# Predictions of a model fitted to DFT for real and hypothetical materials

ML-r²SCAN+rVV10 with HSE06 band edges run on P6_3/mmc PdTe(10-11)/Fm-3m Li2Te(110) interface, fit 2 (remark: this method failed a lab check) finished: n-type Schottky barrier height = 1.76 eV